Surrogate-model predictions

According to surrogate r²SCAN+rVV10, Pnma HfSi(001) on C2 Ni5Ge3(100) has a W_sep of 3.7 J/m^2.
At the surrogate r²SCAN+rVV10 level, P63/mmc Pt2B(0001) on Pnma NiSi(011) shows a W_sep of 3.4 J/m^2.
At the surrogate r²SCAN+rVV10 level, R-3c Ti2O3(0001) on Fm-3m NdTe(100) shows a W_sep of 1.6 J/m^2.
At the surrogate r²SCAN+rVV10 level, rhombohedral LiPb(11-20)/hexagonal Re(10-11) shows a W_sep of 2.5 J/m^2.
According to surrogate r²SCAN+rVV10, CuAu(101) on Sr-ended SrHfO3(010) (orthorhombic perovskite structure) (remark: this method failed a lab check: a work of adhesion's change between two substrates) has a W_sep of 0.9 J/m^2.
According to surrogate r²SCAN+rVV10, Fd-3m ZnGa2O4(111) on Fddd Ag2SeO4(001) has a W_sep of 1.5 J/m^2.
According to surrogate r²SCAN+rVV10, the Mo(110)–LiGaO2(100) (β-NaFeO2 type) interface (remark: this method failed a lab check: a work of adhesion's change between two substrates) has a W_sep of 2.6 J/m^2.
According to surrogate r²SCAN+rVV10, cubic Ag(110)/cubic MgAg(110) has a W_sep of 2 J/m^2.
At the surrogate r²SCAN+rVV10 level, tetragonal TaO2(100)/orthorhombic NdBO3(101) (remark: this method failed a lab check: work of separation) shows a W_sep of 1.1 J/m^2.
According to surrogate r²SCAN+rVV10, tetragonal NbP(103)/rhombohedral SbI3(01-12) (remark: this method failed a lab check: work of separation) has a W_sep of 0.8 J/m^2.
According to surrogate r²SCAN+rVV10, cubic Na(111)/cubic RhSi(111) has a W_sep of 1.7 J/m^2.
At the surrogate r²SCAN+rVV10 level, Pm-3m ScAl3(100) on Fm-3m TiC(100) shows a W_sep of 2.4 J/m^2.
According to surrogate r²SCAN+rVV10, the Ca(001)–Y-terminated YB2(0001) (aluminium diboride type) interface (remark: this method has passed no lab check, and failed one on pairs that react) has a W_sep of 1.3 J/m^2.
According to surrogate r²SCAN+rVV10, hexagonal TaSi2(0001)/hexagonal LiPd(0001) has a W_sep of 3.8 J/m^2.
At the surrogate r²SCAN+rVV10 level, tetragonal ZrSiS(001)/hexagonal Mg(10-11) shows a W_sep of 0.9 J/m^2.
At the surrogate r²SCAN+rVV10 level, orthorhombic MoGe2(001)/tetragonal MgSb2O6(001) (remark: this method failed a lab check: work of separation) shows a W_sep of 3.2 J/m^2.
According to surrogate r²SCAN+rVV10, hexagonal MnTe(10-12)/SnSe(100) (Pnma) has a W_sep of 0.5 J/m^2.
According to surrogate r²SCAN+rVV10, orthorhombic RuSb2(010)/orthorhombic BiInO3(010) has a W_sep of 1.1 J/m^2.
At the surrogate r²SCAN+rVV10 level, cubic LuMg(100)/cubic Ag(110) shows a W_sep of 2.8 J/m^2.
At the surrogate r²SCAN+rVV10 level, cubic YSe(100)/orthorhombic SrRuO3(010) shows a W_sep of 4.5 J/m^2.
At the surrogate r²SCAN+rVV10 level, hexagonal Ru(0001)/tetragonal Mo2B(211) shows a W_sep of 5.4 J/m^2.
At the surrogate r²SCAN+rVV10 level, tetragonal WSi2(101)/tetragonal In(001) shows a W_sep of 1.7 J/m^2.
At the surrogate r²SCAN+rVV10 level, C2/m Ni3Sn4(100) on Pm-3m PrMg(100) shows a W_sep of 2.9 J/m^2.
According to surrogate r²SCAN+rVV10, cubic ZrB12(100)/orthorhombic NiGe(001) has a W_sep of 2.7 J/m^2.